Task: estimate the ML-r2SCAN with HSE06 band edges result for V2Ga5 on O-terminated diamond(001) (remark: this method failed a lab check).
Answer: electron barrier 3.30 eV

Task: estimate the ML-r2SCAN with HSE06 band edges result for a Sc₅Si₃/InAs(100) stack (remark: this method failed a lab check).
Answer: electron barrier -0.52 eV

Task: estimate the ML-r2SCAN with HSE06 band edges result for an IrSn₂/AlN(0001̄) stack (remark: this method failed a lab check).
Answer: electron barrier 3.21 eV

Q: What does ML-r2SCAN with HSE06 band edges give for a Hf₂Ga₃/AlAs(001) stack (remark: this method failed a lab check)?
A: The electron barrier is 0.79 eV.

Q: What does ML-r2SCAN with HSE06 band edges give for a Dy/3C-SiC(110) stack (remark: this method failed a lab check; 4f levels left out)?
A: The electron barrier is 0.67 eV.

Task: estimate the ML-r2SCAN with HSE06 band edges result for a NiAl/Si(111) stack, with interfacial Cl (remark: this method failed a lab check).
Answer: electron barrier 0.46 eV

Q: What does ML-r2SCAN with HSE06 band edges give for MnSi on AlN(10-10) (remark: this method failed a lab check)?
A: The electron barrier is 2.51 eV.

Q: What does ML-r2SCAN with HSE06 band edges give for a TiZn₃/AlGaN₂(0001̄) stack (remark: this method failed a lab check)?
A: The electron barrier is 1.90 eV.

Task: estimate the ML-r2SCAN with HSE06 band edges result for a Hf₂Si/GaAs(110) stack (remark: this method failed a lab check).
Answer: electron barrier 0.46 eV

Q: What does ML-r2SCAN with HSE06 band edges give for a VB₂/Si(100) stack, with interfacial Se (remark: this method failed a lab check)?
A: The electron barrier is 0.38 eV.

Task: estimate the ML-r2SCAN with HSE06 band edges result for a Nb₃Ga₂/AlGaSb₂(001) stack (remark: this method failed a lab check).
Answer: electron barrier 0.57 eV

Q: What does ML-r2SCAN with HSE06 band edges give for an ErSi/AlN(0001̄) stack (remark: this method failed a lab check; 4f levels left out)?
A: The electron barrier is 2.67 eV.

Q: What does ML-r2SCAN with HSE06 band edges give for a TiAl₂/AlGaN₂(101̄0) stack (remark: this method failed a lab check)?
A: The electron barrier is 1.42 eV.

Task: estimate the ML-r2SCAN with HSE06 band edges result for a ReSi/ZnSe(001) stack (remark: this method failed a lab check).
Answer: electron barrier 1.33 eV

Q: What does ML-r2SCAN with HSE06 band edges give for a LaCu₂/Ge(111) stack (remark: this method failed a lab check)?
A: The electron barrier is 0.41 eV.

Q: What does ML-r2SCAN with HSE06 band edges give for NiB on 3C-SiC(001) (remark: this method failed a lab check)?
A: The electron barrier is 0.57 eV.

Q: What does ML-r2SCAN with HSE06 band edges give for a Ru₂B₃/ZnSe(001) stack (remark: this method failed a lab check)?
A: The electron barrier is 1.08 eV.

Task: estimate the ML-r2SCAN with HSE06 band edges result for an IrSn/c-BN(001) stack (remark: this method failed a lab check).
Answer: electron barrier 3.61 eV

Q: What does ML-r2SCAN with HSE06 band edges give for a ReB₂/InAlAs₂(001) stack (remark: this method failed a lab check)?
A: The electron barrier is 0.53 eV.

Q: What does ML-r2SCAN with HSE06 band edges give for a PtGe/6H-SiC(0001) stack (remark: this method failed a lab check)?
A: The electron barrier is 1.55 eV.

Q: What does ML-r2SCAN with HSE06 band edges give for a Be₄B/H-terminated diamond(100) stack (remark: this method failed a lab check)?
A: The electron barrier is 4.91 eV.

Q: What does ML-r2SCAN with HSE06 band edges give for an YC₂/diamond(111) stack (remark: this method failed a lab check)?
A: The electron barrier is 4.23 eV.

Q: What does ML-r2SCAN with HSE06 band edges give for a Eu/AlN(0001̄) stack (remark: this method failed a lab check)?
A: The electron barrier is 2.74 eV.

Q: What does ML-r2SCAN with HSE06 band edges give for an InBi/Si(100) stack, with interfacial Ba (remark: this method failed a lab check)?
A: The electron barrier is 0.48 eV.